ML-r2SCAN and r2SCAN+rVV10 predicts that CrRb2Se5 (#44) has an electronic permittivity of 6.0.
ML-r2SCAN+U predicts that a neutral O vacancy in KMo(AsO4)2 (C2/m) (O-rich) has a formation energy of 1.8 eV.
ML-DFT (r2SCAN) predicts that the Rh15Ru3AgMgCa(0001) surface (#164) has a surface energy of 1.2 J/m².
ML-r2SCAN+U predicts that Mn13Al5O24 (#119) has a predicted band gap of 0.8 eV.
ML-DFT (r2SCAN) predicts that the Cu2YGe2(001) surface (#139) has a surface energy of 1.5 J/m².
ML-r2SCAN+rVV10 gives ScF3 (110) (Pm-3m) with a C (0001) (P63/mmc) overlayer (remark: this method failed a lab check) a work of separation of 0.1 J/m².
ML-r2SCAN+rVV10 gives amorphous Si85Lu15 oxide (remark: a learned potential made the glass) a formation energy of -3.1 eV/atom.
ML-DFT (r2SCAN) predicts that AlPt2Sc (#59) has a plasma frequency of 4.9 eV.
ML-DFT (r2SCAN) gives the HgSe(311) surface (#225) a surface energy of 0.2 J/m².
ML-DFT (r2SCAN) gives CrGaSbO6 (#187) a hole mass of 3 m_e.
ML-r2SCAN+rVV10 gives TiSi2 (001) (C49 structure) with an Y (0001) overlayer (remark: this method failed a lab check) a work of separation of 3.1 J/m².
ML-hybrid DFT (HSE06) predicts that Au2Ag2SiSe4 (#5) has a predicted band gap of 1.6 eV.
ML-DFT (r2SCAN) gives Co5Mg (#12) a predicted band gap of 0.0 eV.
ML-DFT (r2SCAN) predicts that amorphous Al10Si24B66 (remark: a learned potential made the glass) has a density of 4.2 g/cm³.
ML-r2SCAN+rVV10 gives Ga5MgSc4 (#123) a shear modulus of 37 GPa.
ML-DFT (r2SCAN) gives the MoTlK2F6(001) surface (#14) an ionization potential of 4.2 eV.